Estimates, from a fitted model

ML-estimated direct band-gap energy [eV]
FeI is 1.82
Al₂NiTe₄ is 0.93
Sr2NbBiO6 is 3.34
OsSi₄As₄ is 1.52
Sr₄Zr₃Ti₄Cu₃O₂₁ is 2.59
Hg₀.₈₅Cd₀.₁₅Se is 0.39
TmLuN2 is 1.62
Tl2Cd(GeSe3)2 is 1.90
Bi3SbTe5 is 0.07
Fe₃.₉₇In₀.₀₃O₇ is 1.96
Dy2HgS4 is 1.64
bismuth selenochloride is 1.74
Ba₂MoP₂IrO₁₁ is 2.67
Li₄PN₃ is 4.96
Cu0.8Mg0.2O is 1.78
Be₃PN (Pm3̄m) is 2.86
GeS₀.₇₅Se₀.₂₅ is 1.47
Si₀.₈₅Dy₀.₁₅C is 2.52
CsLaO₂ (R3̄m) is 4.43
KMgAsS₄ (Pnma) is 3.06
strontium nitride is 1.47
ZnCo₂SnS₄ is 1.19
Ge₀.₈₉Sn₀.₁₁S is 1.53
Rb₂HgI₄ is 2.80
NaBaYS₃ is 3.55
InC3NSeSCl5 is 3.71
BaEuCuS₃ is 1.52
CsTe4H2C6N2Cl4 (Pnma) is 2.39
In0.25Al0.75P is 2.58
NbAg₃Se₄ (P4̄3m) is 2.45
Ge₀.₆₇Sn₀.₃₃Se is 0.91
LaBrS is 3.76